InP(110) with a PtSn2(110) overlayer / ML-r²SCAN+rVV10 with HSE06 band edges (remark: this method failed a lab check) / electron injection barrier: 0.40 eV
P42/mnm RuO2(101) on Pm-3m BaSnO3(110) / ML-r²SCAN+rVV10 with HSE06 band edges (remark: this method failed a lab check) / electron injection barrier: -0.07 eV
cubic GeTe(110) with a ScSb(100) overlayer / ML-r²SCAN+rVV10 with HSE06 band edges (remark: this method failed a lab check) / electron injection barrier: 0.26 eV
LaAsTe(100) with an In(110) overlayer / ML-r²SCAN+rVV10 with HSE06 band edges (remark: this method failed a lab check) / electron injection barrier: 0.12 eV
Al3PO7(11-20) [R3m] with a LuIr2(111) overlayer / ML-r²SCAN+rVV10 with HSE06 band edges (remark: this method failed a lab check) / electron injection barrier: 2.64 eV
BaTiF6(10-10) with a ZrRu(100) overlayer / ML-r²SCAN+rVV10 with HSE06 band edges (remark: this method failed a lab check) / electron injection barrier: 0.47 eV
P63/mmc PtSb(10-10) on F-43m AlP(110) / ML-r²SCAN+rVV10 with HSE06 band edges (remark: this method failed a lab check) / electron injection barrier: 0.91 eV
Pnma CoB(001) on P63/mmc SrAgP(10-10) / ML-r²SCAN+rVV10 with HSE06 band edges (remark: this method failed a lab check) / electron injection barrier: 1.03 eV